BaSiS3 in C2/c, at 300 K by ML-DFT-r2SCAN -> lattice thermal conductivity in 100 nm grains 0.86 W/(m K)
LaCu₂InO₄ in P3̄m1, No. 164, at 300 K by ML-r2SCAN+U -> lattice thermal conductivity in 100 nm grains 5.0 W/(m K)
CaTiO3 in R-3, at 300 K by ML-r2SCAN+U -> lattice thermal conductivity in 100 nm grains 5.1 W/(m K)
NiMnO₃ in R3, No. 146, at 300 K by ML-r2SCAN+U -> lattice thermal conductivity in 100 nm grains 11.6 W/(m K)
Sc₂S₃ in Pnma, No. 62, at 300 K by ML-DFT-r2SCAN -> lattice thermal conductivity in 100 nm grains 3.18 W/(m K)
Te₂TiSe₄ in Cm, No. 8, at 300 K by ML-DFT-r2SCAN -> lattice thermal conductivity in 100 nm grains 1.05 W/(m K)
Ag₂HgF₆ in P2₁/c, No. 14, at 300 K by ML-DFT-r2SCAN -> lattice thermal conductivity in 100 nm grains 1.13 W/(m K)
SrCaTi₂Ge₂O₁₀ in P2₁, No. 4, at 300 K by ML-DFT-r2SCAN -> lattice thermal conductivity in 100 nm grains 2.56 W/(m K)